At the ML-HSE06 level, O2Sb2Sr2Te3 (No. 12) shows an electronic permittivity of 13.7.

According to ML-r2SCAN, Mg3ZnSe4 (P-43m) has an electronic permittivity by r2SCAN of 4.66.